manganese(II) fluoride (100) with a cesium dichloroiodide (10$\bar{1}$1) overlayer by ML-r²SCAN+rVV10 with HSE06 band edges → VBO (CsICl$_{2}$ − MnF$_{2}$) 0.29 eV
LuBiS$_{3}$ (space group No. 11), antisite Bi on the Lu sublattice by ML-r²SCAN+rVV10 with HSE06 band edges (remark: further charges may be stable) → (+1/0) defect level above the top of the valence band 0.17 eV
C$_{8}$H$_{10}$Se$_{2}$ (space group No. 164) by ML-r²SCAN+rVV10 → m$_{e}$* 1.32 mₑ
titanium disulfide (0001) with a Sr$_{4}$P$_{2}$O(101) overlayer by ML-r²SCAN+rVV10 with HSE06 band edges → VBO (Sr$_{4}$P$_{2}$O − TiS$_{2}$) -0.07 eV
BiInS3 (space group Pnma), Mg on In's site by ML-HSE06 hybrid DFT (remark: further charges may be stable) → (0/-1) defect level above the top of the valence band 0.22 eV
c-BN(001) covered by YSn$_{3}$ by ML-r²SCAN with HSE06 band edges (remark: this method failed a lab check) → electron injection barrier 3.46 eV
Sr(001) on Co-ended CoSi(111) (FeSi structure) by ML-r²SCAN+rVV10 (remark: this method failed a lab check) → W$_{sep}$ 2.16 J m-2
USrCs$_{2}$Se$_{4}$ (space group No. 10) by ML-r²SCAN+rVV10 → valence-band hole effective mass 1.80 mₑ
a-Si$_{0.44}$Mg$_{0.43}$La$_{0.13}$O$_{1.09}$N$_{0.27}$ by ML-r2SCAN meta-GGA (remark: a learned potential made the glass) → formation energy -2.64 eV/atom
YIn6SbO12 (space group P21/m) by ML-HSE06 with spin-orbit coupling where it matters, over all directions → m$_{e}$* 0.42 mₑ
ordered ZnBr$_{1.5}$Cl$_{0.5}$ (space group No. 160) by ML-r²SCAN+rVV10 → valence-band hole effective mass 1.75 mₑ
yttrium disilicate (110) with a germanium(111) overlayer by ML-r²SCAN+rVV10 with HSE06 band edges → VBO (Ge − Y$_{2}$Si$_{2}$O$_{7}$) 4.19 eV